Output of a DFT surrogate for known or invented materials.

When rhodium phosphate [Imma] is calculated with ML-r2SCAN, the hole mass is 3.10 m_e.
When AlO(OH) [Cmc21] is calculated with ML-r2SCAN (remark: without LO-TO splitting), the top optical phonon is 3389 cm⁻¹.
We ran ML-r²SCAN+rVV10 on a-Si30Te55Y15 (remark: a learned potential made the glass) and found that its density is 4.49 g/cm³.
When L12 trinickel silicide (100)/tetragonal tin dioxide (100) is calculated with ML-r²SCAN+rVV10 with HSE06 band edges (remark: this method failed a lab check), the electron barrier is -0.21 eV.
When CdSnMo2O9 [P1] (temperature: 300) is calculated with ML-r2SCAN, the mean lattice thermal conductivity with one isotope of each element at 300 K by the Boltzmann equation in r2SCAN is 1.97 W/(m K).
We ran ML-r2SCAN on AgAu6Ge [P4/mmm] and found that its plasma frequency is 5.93 eV.
When AgCa7HO32Zr7 [P1] is calculated with ML-HSE06, the estimated band gap is 2.49 eV.
When BaCaZnSbAs [Cmc21] (at 300 K) is calculated with ML-r²SCAN+rVV10, the isotopically pure lattice thermal conductivity is 1.85 W/(m K).